Machine-learning estimates for materials that may not exist

crystal  symmetry  method  remark  result
tetragonal TiGa3(001) on a hexagonal GdInO3(10-10) substrate  -  ML-r2SCAN+rVV10  this method failed a lab check  interfacial work of separation 1.91 J/m²
Sr5Fe4PdSe4O2F10  I4/mmm  ML-r²SCAN  -  B_0 81 GPa
monolayer GaSe on Ta2Se  -  ML-r2SCAN+rVV10 with HSE06 band edges  this method failed a lab check  E_c − E_F at the interface 0.50 eV
Mn7Ag2O4F13  P21/c  ML-r2SCAN+U and HSE06  -  ε_s 9.4
Cu(110)/single-layer α-In2Se3 (tetrahedral In down)  -  ML-r2SCAN+rVV10 with HSE06 band edges  this method failed a lab check  E_c − E_F at the interface 0.17 eV
Al2Ba3Se6 (101)  C2/c, #15  ML-r2SCAN+rVV10  -  surface energy γ 0.50 J/m²
TiZr2O6  C2/c, #15  ML-r²SCAN  -  estimated band gap E_g 3.62 eV
In(101)/Al-ended Ti2AlC(0001) (211 MAX structure) stack  -  ML-r2SCAN+rVV10  this method failed a lab check  interfacial work of separation 1.49 J/m²